K$_2$Sb$_2$NpS$_6$ (C2/m) / ML-r2SCAN+rVV10 / electron DOS effective mass 16.3 m_e
Hf$_2$N$_2$Te (Immm) / ML-r2SCAN / electron DOS effective mass 1.21 m_e
Na$_2$HgGe$_2$S$_6$ (P$\bar{1}$) / ML-r2SCAN / electron DOS effective mass 0.51 m_e
Rb3V(CuO3)2 (C2/m) / ML-r2SCAN / electron DOS effective mass 11.3 m_e